Learned estimates of DFT results for known or invented materials (not calculations):

compound, symmetry, theory, remark, result
ZnNd2S4, Fd-3m, ML-DFT (r2SCAN), -, electronic permittivity 6.10
VNi3/CdZnTe2(110) Schottky junction, -, ML-r2SCAN with HSE06 band edges, this method failed a lab check, electron barrier 0.41 eV